Values estimated by a neural network for materials that may not exist.

TiCu on a 6H-SiC(0001) substrate
functional: ML-r2SCAN with HSE06 band edges
remark: this method failed a lab check
Ec − EF at the interface: 0.94 eV